Surrogate-model predictions

## bismuth silicon oxide (110) [I23] deposited on lanthanum vanadate (010) [P2$_1$/c]
surrogate r²SCAN+rVV10 results
work of separation (WoS): 0.7 J m-2

## barium orthostannate (001) [I4/mmm] deposited on copper aluminum oxide (01-12) [R-3m]
surrogate r²SCAN+rVV10 results
work of separation (WoS): 0.8 J m-2

## P-3m1 ZrTe2(0001) on I4/mmm Ba2HfS4(110)
surrogate r²SCAN+rVV10 results
remark: this method failed a lab check: work of separation
work of separation (WoS): 0.2 J m-2

## nickel monosilicide (111) [Pnma] deposited on bismuth iridate (110) [Fd-3m]
surrogate r²SCAN+rVV10 results
work of separation (WoS): 3.6 J m-2

## yttrium tetraboride (001) [P4/mbm] deposited on SmRh(100) [Pm-3m]
surrogate r²SCAN+rVV10 results
work of separation (WoS): 4.6 J m-2

## ruthenium diboride (001) [Pmmn] deposited on tantalum arsenide (001) [I4$_1$md]
surrogate r²SCAN+rVV10 results
work of separation (WoS): 4.6 J m-2

## cobalt monosilicide (001) covered by vanadium(110)
surrogate r²SCAN+rVV10 results
remark: this method has passed no lab check, and failed one on pairs that react
interfacial cleavage energy: 5 J m-2

## CuAu(101) on Ta2O5(110) (B-type pentoxide structure)
surrogate r²SCAN+rVV10 results
remark: this method failed a lab check: a work of adhesion's change between two substrates
interfacial cleavage energy: 0.9 J m-2